Machine-learning estimates, not calculations

crystal  space group  system  method  remark  result
silicon  -  nearest-neighbour configuration of Pd substituting for Si and one Au atom in place of a host Si atom  estimated HSE06  -  binding energy when E_F lies at the valence band's top 1.24 eV
InGaZnO4  P2/m  interstitial F atom with substitutional Ge on the Zn site as its nearest neighbour, an ordered alloy  surrogate HSE06  -  equilibrium binding energy at mid-gap 0.78 eV
w-AlN  -  V_Al-Be_i complex  ML-predicted HSE06  shallow levels aren't counted  ε(+1/0) − E_V 1.15 eV
monoclinic HfO2  P21/c  one Si atom in place of a host Hf atom next to Li substituting for Hf  ML-predicted HSE06  -  binding energy (positive if they attract) (Li_Hf(-3) + Si_Hf(-1) → Li_Hf–Si_Hf(-4)) 0.31 eV
hexagonal BN  -  Ta on B's site next to a vacancy of N  ML-predicted HSE06  -  binding energy (positive if they attract) (Ta_B(0) + v_N(+1) → Ta_B–v_N(+1)) 4.23 eV
sphalerite ZnSe  -  S on Se's site next to interstitial Be  estimated HSE06  -  Fermi-level-dependent binding energy at the valence band's top 0.13 eV
3C-SiC  -  oxygen replacing a carbon atom beside beryllium in place of one silicon atom  estimated HSE06  shallow levels aren't counted  ε(+1/0) above the valence band maximum 0.04 eV
zinc-blende GaAs  -  complex of C on the As site and a Fe atom occupying a Ga site  ML-estimated HSE06  shallow levels aren't counted  0/-1 ionization level above the VBM 0.04 eV
alpha-quartz SiO2  -  first-neighbour pair formed by a single C atom replacing Si and an interstitial Li atom  ML-estimated HSE06  -  binding energy (positive if they attract) (C_Si(0) + Li_i(-1) → C_Si–Li_i(-1)) 2.17 eV
wurtzite BeO  P63mc  interstitial Na atom and one Zr atom in place of a host Be atom on neighbouring sites  ML-estimated HSE06  shallow levels aren't counted  thermodynamic charge transition level (+3/+2) from the valence band 5.14 eV
zinc-blende GaP  F-43m  nearest-neighbor pair of a Ti_Ga substitution and a Fe atom occupying a Ga site  ML-predicted HSE06  -  association energy for Fe_Ga(-1) + Ti_Ga(0) → Fe_Ga–Ti_Ga(-1) 0.13 eV
beta-Si3N4  -  nearest-neighbour pair of B on the Si sublattice and As occupying one N site  estimated HSE06  shallow levels aren't counted  thermodynamic +2/+1 level above the valence band 0.35 eV
wurtzite GaN  P63mc  Cu at an interstitial site adjacent to Nb substituting for Ga  ML-estimated HSE06  shallow levels aren't counted  +2/+1 level relative to the VBM 1.97 eV
α-Al2O3  -  nearest-neighbor pair of Fe substituting for Al and C on the O site  ML-predicted HSE06  -  pair binding energy (C_O(+6) + Fe_Al(0) → C_O–Fe_Al(+6)) 0.63 eV
rutile TiO2  P42/mnm  complex of a Sc_Ti substitution and Ta in place of one Ti atom  surrogate HSE06  -  Fermi-level-dependent binding energy at mid-gap 0.02 eV
β-Ga2O3  C2/m  Be_Ga-Sc_Ga pair  ML-predicted HSE06  shallow levels aren't counted  0/-1 charge-state transition energy above the VBM 1.17 eV
monoclinic ZrO2  -  complex of Al at a Zr site and an O interstitial  ML-estimated HSE06  shallow levels aren't counted  E(0/-1) − E_VBM 1.52 eV
rutile SnO2  -  single Al atom replacing Sn and Na at a site normally held by Sn side by side  ML-HSE06  -  reaction energy gain for Al_Sn(0) + Na_Sn(+1) → Al_Sn–Na_Sn(+1) 1.31 eV
zinc-blende AlAs  -  Mn at an interstitial site immediately neighbouring the Te-on-As substitution  estimated HSE06  -  binding energy (positive if they attract) (Te_As(+1) + Mn_i(0) → Te_As–Mn_i(+1)) 0.11 eV
alpha-Ge  -  extra, interstitial H atom next to a Ni_i interstitial  estimated HSE06  -  charge-neutral pair binding energy 0.47 eV
rutile GeO2  -  nearest-neighbour configuration of a single K interstitial and one O atom in place of a host Ge atom  surrogate HSE06  shallow levels aren't counted  E_C − ε(+1/0) 1.02 eV
wurtzite ZnO  -  interstitial Co atom next to a single Fe atom replacing Zn  ML-predicted HSE06  -  binding energy (positive if they attract) (Fermi level at mid-gap) -0.27 eV
MoS2  -  Pt atom at an interstitial site carrying total charge +2, bulk 2H  surrogate r2SCAN  -  migration barrier 1.01 eV
zinc-blende SiGe  -  Nb on Si's site next to P on Ge's site, an ordered alloy  ML-predicted HSE06  -  binding energy (positive if they attract) (Fermi level at mid-gap) 0.46 eV
hexagonal La2O3  -  interstitial O paired with Mo on the La sublattice at nearest-neighbour distance  estimated HSE06  -  pair binding energy at total charge -5 -0.21 eV
bixbyite Y2O3  -  O atom at an interstitial site beside Sc replacing an Y atom  ML-predicted HSE06  shallow levels aren't counted  +1/0 charge-state transition energy above the VBM 0.9 eV
InP  -  +1 state of K atom at an interstitial site, zinc-blende  estimated HSE06  -  migration barrier 1.18 eV
orthorhombic Si2N2O  -  iron substituting for silicon paired with a V_Si vacancy  estimated HSE06  shallow levels aren't counted  (-1/-2) level measured from the valence band maximum 3.2 eV